Estimated by a model fitted to DFT

compound, theory, remark, W_sep [J m⁻²]
I-4 ZnGa2Se4(100) on P63mc GaN(11-20), estimated r2SCAN+rVV10, -, 0.42
Fm3̄m Pt(111)/I4̄2d MgSiAs₂(100), estimated r2SCAN+rVV10, this method failed a lab check: work of separation, 2.78
Pm3̄m Sc₃InN(110)/I4̄2d AgAlTe₂(101), estimated r2SCAN+rVV10, this method failed a lab check: work of separation, 1.83
R3̄m CuAlO₂(011̄2)/I4₁/a BaWO₄(001), estimated r2SCAN+rVV10, -, 0.87
P63/mmc ZrNi3(10-10) on Pnma Cr3C(001), estimated r2SCAN+rVV10, -, 4.89
I4/mmm Sr3Ti2O7(001) on Pm-3m K3OI(100), estimated r2SCAN+rVV10, -, 0.91
Fm3̄m LaSe(100)/I4/m Ti₄O₅(100), estimated r2SCAN+rVV10, -, 1.34
Fm3̄m Cu(100)/P3̄m1 SrMg₂N₂(101̄1), estimated r2SCAN+rVV10, this method failed a lab check: work of separation, 1.25